Learned estimates of DFT results for real and hypothetical materials:

NaTlCuBr3 in P21/m was studied in ML-DFT-r2SCAN, where its r2SCAN gap without the coupling equals 2.23 eV.